# Surrogate-model predictions (not simulated directly)

ML-r2SCAN+rVV10 run on Cu3Au(111)–LaScO3(100) interface (remark: this method failed a lab check) finished: contact angle = 108 °
ML-r2SCAN+rVV10 run on Al(111) on NiSi2(111) (fluorite structure) (remark: this method failed a lab check) finished: contact angle = 20 °
ML-r2SCAN+rVV10 run on In(101)–ZrSi(210) interface (remark: this method failed a lab check) finished: contact angle = 0 °
ML-r2SCAN+rVV10 run on Al3Sc(111)–LaInO3(100) interface (remark: this method failed a lab check) finished: contact angle = 72 °
ML-r2SCAN+rVV10 run on Ru(0001)–CaO(110) interface (remark: this method failed a lab check) finished: contact angle = 119 °
ML-r2SCAN+rVV10 run on Ir(001)–LaGaO3(100) interface (remark: this method failed a lab check) finished: contact angle = 116 °
ML-r2SCAN+rVV10 run on Ga(010)–ZrSiO4(101) interface (remark: this method failed a lab check) finished: contact angle = 99 °
ML-r2SCAN+rVV10 run on Pt3Sn(111) on Ti-ended PbTiO3(100) (tetragonal perovskite structure) (remark: this method failed a lab check) finished: contact angle = 111 °
ML-r2SCAN+rVV10 run on Pt(111) on W-ended W2B(001) (CuAl2 structure) (remark: this method failed a lab check) finished: contact angle = 0 °
ML-r2SCAN+rVV10 run on La(111) on Mo2C(111) (ζ-Fe2N structure) (remark: this method failed a lab check) finished: contact angle = 0 °
ML-r2SCAN+rVV10 run on CuPd(110)–B-terminated VB2(0001) interface (remark: this method failed a lab check) finished: contact angle = 23 °
ML-r2SCAN+rVV10 run on V(110)–WSi2(101) interface (remark: this method failed a lab check) finished: contact angle = 52 °
ML-r2SCAN+rVV10 run on Cd(0001) on HfO2(−111) (baddeleyite structure) (remark: this method failed a lab check) finished: contact angle = 76 °
ML-r2SCAN+rVV10 run on CuAu(101) on HfO2(210) (polar orthorhombic hafnia structure) (remark: this method failed a lab check) finished: contact angle = 104 °
ML-r2SCAN+rVV10 run on Ta(110) on NbN(110) (rock salt structure) (remark: this method failed a lab check) finished: contact angle = 58 °
ML-r2SCAN+rVV10 run on Na(110)–VN(110) interface (remark: this method failed a lab check) finished: contact angle = 0 °
ML-r2SCAN+rVV10 run on NiAl(110)–α-cristobalite-type SiO2(001) interface (remark: this method failed a lab check) finished: contact angle = 98 °
ML-r2SCAN+rVV10 run on In(101)–SnO2(100) interface (remark: this method failed a lab check) finished: contact angle = 22 °
ML-r2SCAN+rVV10 run on Pt3Sn(111)–NiGe(210) interface (remark: this method failed a lab check) finished: contact angle = 57 °
ML-r2SCAN+rVV10 run on Pt(111)–TiSi(210) interface (remark: this method failed a lab check) finished: contact angle = 1 °
ML-r2SCAN+rVV10 run on CuAu(101) on Ti-ended Ti3SiC2(0001) (312 MAX structure) (remark: this method failed a lab check) finished: contact angle = 0 °
ML-r2SCAN+rVV10 run on Cr(110) on SnO2(101) (rutile structure) (remark: this method failed a lab check) finished: contact angle = 82 °
ML-r2SCAN+rVV10 run on Fe(110)–Ti-terminated Ti5Si3(0001) interface (remark: this method failed a lab check) finished: contact angle = 75 °
ML-r2SCAN+rVV10 run on Ca(001)–Al-terminated V2AlC(0001) interface (remark: this method failed a lab check) finished: contact angle = 1 °
ML-r2SCAN+rVV10 run on Tl(0001) on MoSi-ended Mo3Si(001) (A15 structure) (remark: this method failed a lab check) finished: contact angle = 0 °
ML-r2SCAN+rVV10 run on Ir(111) on ZnF2(110) (rutile structure) (remark: this method failed a lab check) finished: contact angle = 139 °
ML-r2SCAN+rVV10 run on V(110) on CoSi2(110) (fluorite structure) (remark: this method failed a lab check) finished: contact angle = 47 °
ML-r2SCAN+rVV10 run on Au(001)–V-terminated V2AlC(0001) interface (remark: this method failed a lab check) finished: contact angle = 0 °
ML-r2SCAN+rVV10 run on Bi(0001) on MoB2(10−14) (rhombohedral MoB2 structure) (remark: this method failed a lab check) finished: contact angle = 0 °
ML-r2SCAN+rVV10 run on Bi(0001) on Si-ended RuSi(111) (caesium chloride structure) (remark: this method failed a lab check) finished: contact angle = 0 °
ML-r2SCAN+rVV10 run on Sb(0001) on BN(110) (zinc blende structure) (remark: this method failed a lab check) finished: contact angle = 89 °
ML-r2SCAN+rVV10 run on Ir(001)–TiC(110) interface (remark: this method failed a lab check) finished: contact angle = 52 °